Surrogate-model predictions for possibly hypothetical materials.

[ML-r2SCAN meta-GGA] Zr2NiGa3 (space group Cm): highest plasma frequency = 3.66 eV
[ML-r2SCAN meta-GGA] PtRh4Zn5 (space group No. 123): highest plasma frequency = 6.61 eV
[ML-r2SCAN meta-GGA] AgLi3Sr4 (space group No. 123): highest plasma frequency = 4.06 eV
[ML-r2SCAN meta-GGA] NiIr2Sn4 (space group R-3m): highest plasma frequency = 6.02 eV
[ML-r2SCAN meta-GGA] Ni3P2Zr (space group No. 174): highest plasma frequency = 2.29 eV
[ML-r2SCAN meta-GGA] V12Ga3C8 (space group P63/mcm): highest plasma frequency = 2.57 eV
[ML-r2SCAN meta-GGA] CoGa2IrLa (space group No. 150): highest plasma frequency = 2.53 eV
[ML-r2SCAN meta-GGA] AgCaCd2Pt4 (space group No. 166): highest plasma frequency = 5.73 eV
[ML-r2SCAN meta-GGA] Au2SrZn2Zr (space group No. 187): highest plasma frequency = 4.37 eV
[ML-r2SCAN meta-GGA] Au3Ba3Ca (space group No. 11): highest plasma frequency = 2.33 eV
[ML-r2SCAN meta-GGA] C2NSc6 (space group No. 136): highest plasma frequency = 2.26 eV
[ML-r2SCAN meta-GGA] FeAl2Cu (space group Pmmm): highest plasma frequency = 4.51 eV
[ML-r2SCAN+rVV10] Bi2La4OS (space group No. 10): highest plasma frequency = 2.78 eV
[ML-r2SCAN meta-GGA] Fe3PtV9 (space group No. 12): highest plasma frequency = 2.87 eV
[ML-r2SCAN meta-GGA] Er6La10Sc5Y3 (space group No. 139): highest plasma frequency = 2.99 eV
[ML-r2SCAN meta-GGA] AsAuRh2 (space group No. 11): highest plasma frequency = 4.94 eV
[ML-r2SCAN meta-GGA] O2PdZn6 (space group Amm2): highest plasma frequency = 5.72 eV
[ML-r2SCAN meta-GGA] Cr3Pt2Ta4 (space group No. 12): highest plasma frequency = 3.08 eV
[ML-r2SCAN meta-GGA] Ta3ZnMo2 (space group P4/mmm): highest plasma frequency = 4.89 eV
[ML-r2SCAN meta-GGA] Ho7Fe6Sn23 (space group P-3m1): highest plasma frequency = 2.22 eV
[ML-r2SCAN meta-GGA] Ga2Ge7Ni10 (space group No. 62): highest plasma frequency = 4.28 eV
[ML-r2SCAN meta-GGA] InNPdTi2 (space group No. 123): highest plasma frequency = 2.78 eV
[ML-r2SCAN meta-GGA] As2CuPd7RhSn2 (space group No. 12): highest plasma frequency = 4.38 eV
[ML-r2SCAN meta-GGA] Hf2MgRh3Sn4 (space group P-4m2): highest plasma frequency = 4.16 eV